Calculated results with some random noise added

According to approximate DFT-r2SCAN, copper diffusing interstitially in rutile GeO$_{2}$ (2+ charge state, unpaired electrons: 1) has an energy barrier for migration along [0 0 1] of 0.58 eV.
At the approximate DFT-r2SCAN level, the zirconium–vacancy pair moving on the molybdenum sublattice in Mo shows an E$_{m}$ (3D) of 2.06 eV.
At the approximate DFT-r2SCAN level, Au migration by the interstitial mechanism in YOF (R-3m) (rhombohedral, charge +1) shows a migration barrier within the (0 0 1) plane of 2 eV.
At the approximate DFT-r2SCAN level, Mg migration by the vacancy mechanism in Rh (Fm-3m) (fcc, on Rh's site, paired with a vacancy of Rh) shows an E$_{m}$ (3D) of 1.74 eV.
According to approximate DFT-r2SCAN, Al migration by the interstitial mechanism in ZnS (F-43m) (zinc-blende, charge +1) has an E$_{m}$ (3D) of 0.38 eV.
According to approximate DFT-r2SCAN, the silver–vacancy pair moving on the zirconium sublattice in rock-salt ZrN has an E$_{m}$ (3D) of 3.55 eV.
According to approximate DFT-r2SCAN, the arsenic–vacancy pair moving on the tellurium sublattice in ZnTe (1+ charge state) has an E$_{m}$ (3D) of 2.66 eV.
According to approximate DFT-r2SCAN, Ni migration by the interstitial mechanism in SiC (F-43m) (3C, charge 0) has an E$_{m}$ (3D) of 2.11 eV.
According to approximate DFT-HSE06, the aluminum–vacancy pair moving on the zinc sublattice in ZnSe (1- charge state) has an E$_{m}$ (3D) of 1.49 eV.
According to approximate DFT-r2SCAN, Ti migration by the vacancy mechanism in HfO2 (Pca21) (polar orthorhombic, on Hf's site, paired with a vacancy of Hf, charge -4) has an energy barrier for migration along [0 0 1] of 2.37 eV.
According to approximate DFT-r2SCAN, the strontium–vacancy pair moving on the titanium sublattice in rutile TiO$_{2}$ (6- charge state) (remark: The guest and the vacancy have formal charges of one sign, so they may repel, and be kept together only by the definition) has an E$_{m}$ (3D) of 1.55 eV.
At the approximate DFT-HSE06 level, Mg migration by the interstitial mechanism in GaN (P63mc) (wurtzite, charge +2) shows an E$_{m}$ (3D) of 2.22 eV.
At the approximate DFT-HSE06 level, potassium diffusing interstitially in monoclinic ZrO$_{2}$ (1+ charge state) shows an energy barrier for migration along [0 1 0] of 2.17 eV.
According to approximate DFT-r2SCAN, Ti migration by the interstitial mechanism in ZrSiO4 (I41/amd) (zircon-type, charge +2, unpaired electrons: 2) has an energy barrier for migration along [0 0 1] of 0.53 eV.
According to approximate DFT-r2SCAN, oxygen diffusing interstitially in β-Si$_{3}$N$_{4}$ (neutral charge state) has an energy barrier for migration along [0 0 1] of 0.91 eV.
According to approximate DFT-r2SCAN, the cobalt–vacancy pair moving on the tantalum sublattice in bcc Ta has an E$_{m}$ (3D) of 1.35 eV.
According to approximate DFT-HSE06, sulfur diffusing interstitially in rhombohedral LaAlO$_{3}$ (2+ charge state) has an energy barrier for migration along [1 2 $\bar{1}$] of 2.07 eV.
According to approximate DFT-HSE06, the carbon–vacancy pair moving on the germanium sublattice in Ge (neutral charge state) (remark: The final single points moved r2SCAN's barrier by -0.16 eV, so it depends on the k-points, or on which electronic state a run finds; At the lowest form or the saddle a carrier is only weakly bound, and spreads over much of the supercell) has an E$_{m}$ (3D) of 1.9 eV.
At the approximate DFT-r2SCAN level, the beryllium–vacancy pair moving on the boron sublattice in zinc-blende BN (4- charge state) (remark: The guest and the vacancy have formal charges of one sign, so they may repel, and be kept together only by the definition) shows an E$_{m}$ (3D) of 3.66 eV.